{"formula": "Na2MnI4", "sg": "I-42m", "xc": "ML-r2SCAN+U+rVV10 shifted to the HSE06 gap", "refractive index along the c axis at 589 nm": 1.86}
{"formula": "Ag2F8SiSr", "sg": "Pmmm", "xc": "ML-r2SCAN shifted to the HSE06 gap", "refractive index along the c axis at 589 nm": 1.52}